Estimates for ideal, clean interfaces

Formula	Method	Remark	Result
I41md TaAs(001) on P63/mmc Ti(0001)	ML-predicted r2SCAN+rVV10	-	separation work 3.58 J/m^2
Cr2AlC (0001) grown on InF3 (0001)	ML-predicted r2SCAN+rVV10	this method failed a lab check: work of separation	separation work 2.54 J/m^2
film of In (101) on pseudobrookite-structured Ta3N5 (110)	ML-predicted r2SCAN+rVV10	this method failed its lab check	ideal work of separation (W_sep) 0.9 J/m^2
PtGe (001) grown on SrMg2N2 (0001)	ML-predicted r2SCAN+rVV10	this method failed a lab check: work of separation	separation work 1.69 J/m^2
RuAl (110) grown on Bi2Se3 (0001)	ML-predicted r2SCAN+rVV10	this method failed a lab check: work of separation	separation work 1.22 J/m^2
film of Sc (0001) on Sn-terminated 211 MAX-structured Ti2SnC (0001)	ML-predicted r2SCAN+rVV10	this method has passed no lab check, and failed one on pairs that react	ideal work of separation (W_sep) 3.31 J/m^2
Cd (0001) grown on monoclinic BiVO4 (110)	ML-predicted r2SCAN+rVV10	this method failed a lab check: work of separation	separation work 0.6 J/m^2
HoRh (100) grown on RbBr (110)	ML-predicted r2SCAN+rVV10	this method failed a lab check: work of separation	separation work 0.58 J/m^2
Hf5Ge3 (10-10) grown on Pd7Se2 (001)	ML-predicted r2SCAN+rVV10	-	separation work 4.15 J/m^2
4H SiC (10-10) grown on SrAu2O4 (100)	ML-predicted r2SCAN+rVV10	-	separation work 4.21 J/m^2
Li (110) grown on BaNiO3 (10-10)	ML-predicted r2SCAN+rVV10	this method failed a lab check: work of separation	separation work 2.53 J/m^2
tetragonal MoO2 (001) grown on TaMoN (001)	ML-predicted r2SCAN+rVV10	-	separation work 1.99 J/m^2
CoSi2 (110) grown on TmNiSb (110)	ML-predicted r2SCAN+rVV10	this method failed a lab check: work of separation	separation work 2.62 J/m^2
Nb2Se (001) grown on NiS (02-21)	ML-predicted r2SCAN+rVV10	-	separation work 1.25 J/m^2
P4/mmm BaNb4O6(100) on P41212 SiO2(100)	ML-predicted r2SCAN+rVV10	this method failed a lab check: work of separation	separation work 2.72 J/m^2
MoN (10-10) grown on cubic CdS (110)	ML-predicted r2SCAN+rVV10	this method failed a lab check: work of separation	separation work 1.11 J/m^2